# Surrogate-model predictions for materials that may not exist

With ML-r2SCAN, we obtain for F and Cu on each other's sites in CaCu2F9 (P321) (charge: 0) an energy to exchange two nearby atoms of 3.41 eV.
With ML-r2SCAN, we obtain for ScTiCu4Ga2 (P4/mmm) an energy of formation of -0.33 eV/atom.
With an ML model of a dielectric-dependent hybrid+SOC, we obtain for a SrHfO3/SrxPb1−xHfO3 (x = 0.5) heterostructure on a (001) KNbO3 substrate (remark: this method failed a lab check) an electron barrier from the first layer into the second of -1.28 eV.
With ML-r2SCAN, we obtain for As1 N1 Sc2 (P63/mmc) a shear modulus of 79 GPa.
Calculations on Cd1 F8 K1 Li2 (C2/m) with ML-r2SCAN yield a hole mass of 6.7 m_e.
Calculations on Sm4Ti3Ni2 (C2/m) with ML-r2SCAN (remark: 4f levels left out) yield an estimated band gap of 0.00 eV.
Calculations on Al4 Ba1 C24 Ge2 W24 (P-42m) with ML-r2SCAN yield an energy of formation of -0.09 eV/atom.
Calculations on the Ti(0001)/InSe monolayer contact with ML-r2SCAN+rVV10 yield a unrelaxed work of separation of 5.13 J/m².